NiCdS₂ (P6₃/mmc, No. 194) (temperature: 300) was studied in ML-DFT-r2SCAN, where its average lattice thermal conductivity κL at 300 K without isotope scattering (Boltzmann transport equation, r2SCAN) equals 3.3 W/m-K.
Tl₃Ga₄BiN₈ (I4̄2d, No. 122) (T/K = 300) was studied in ML-r2SCAN+rVV10, where its isotopically pure κph equals 7.0 W/m-K.